Approximate values: calculated results with some random noise added.

For the (0 0 1) in-plane migration barrier of migration of the P interstitial in bulk 2H-tungsten disulfide (charge state -1), approximate DFT-r2SCAN yields 2.3 eV.
Applied to migration of the Co interstitial in hexagonal lanthanum oxide (charge state +1, unpaired electrons: 2), approximate DFT-HSE06 gives the (0 0 1) in-plane migration barrier as about 0.59 eV.
Applied to Co migration by the interstitial mechanism in HfSiO4 (I41/amd, zircon-type, charge 0, unpaired electrons: 1), approximate DFT-r2SCAN gives the migration energy (E_m) parallel to [0 0 1] as 0.73 eV.
Density functional theory with approximate DFT-HSE06 puts the migration energy (E_m) parallel to [0 0 1] for migration of the B interstitial in rutile tin dioxide (charge state +3) at 0.87 eV.
The approximate DFT-HSE06 data give the E_m (3D) for migration of the He interstitial in zinc blende ZnTe (charge state 0) as about 0.4 eV.
In approximate DFT-r2SCAN, the E_m (3D) associated with migration of the Ta interstitial in zinc blende gallium antimonide (charge state +2, unpaired electrons: 3) (remark: The search reached its limit of time before it had tried every likely hop, so a lower path is likelier than usual; The lowest form's or the saddle's largest moves, in the smaller cell and then in HSE06, add up to over 0.8 Å, so HSE06's value is less sure) is 1.79 eV.
The approximate DFT-HSE06 E_m (3D) for O-vacancy-assisted migration of O-site N in zircon-type ZrSiO4 (charge state -1) (remark: At the highest saddle the closed shell isn't the lowest electronic state) is 4.14 eV.
Checked the approximate DFT-HSE06 E_m (3D) for migration of the Cl interstitial in corundum alumina (charge state +1) and got about 1.84 eV.
The approximate DFT-HSE06 E_m (3D) for Ge-vacancy-assisted migration of Ge-site Te in diamond-cubic germanium (charge state -2) is about 1.24 eV.
The approximate DFT-r2SCAN value of the (0 0 1) in-plane migration barrier for migration of the Mo interstitial in rhombohedral lithium tantalate (charge state +6) (remark: In r2SCAN the search met a form with two or more host atoms on other elements' sites, 2.7 eV under the path's top; The lowest form's or the saddle's largest moves, in the smaller cell and then in HSE06, add up to over 0.8 Å, so HSE06's value is less sure) is 4.53 eV.
The value we adopt for the approximate DFT-HSE06 migration energy (E_m) parallel to [1 0 0] of migration of the Ti interstitial in ordered ferroelectric HZO (charge state +4) (remark: The lowest form's or the saddle's largest moves, in the smaller cell and then in HSE06, add up to over 0.8 Å, so HSE06's value is less sure) is 3.18 eV.
Note on Y migration by the vacancy mechanism in Al2O3 (C2/m, θ-phase, on Al's site, paired with a vacancy of Al, charge -3): migration energy (E_m) parallel to [0 1 0] with approximate DFT-HSE06 is 3.14 eV.
If approximate DFT-HSE06 is used for Ga migration by the vacancy mechanism in Al2O3 (C2/m, θ-phase, on Al's site, paired with a vacancy of Al, charge -3), the resulting migration energy (E_m) parallel to [0 1 0] is 2.60 eV.
For a system consisting of migration of the Br interstitial in wurtzite zinc oxide (charge state -1), the approximate DFT-r2SCAN E_m (3D) is about 0.93 eV.
The short answer is that the approximate DFT-r2SCAN E_m (3D) for Hf migration by the interstitial mechanism in ZnSe (F-43m, zinc-blende, charge +2) is 0.3 eV.
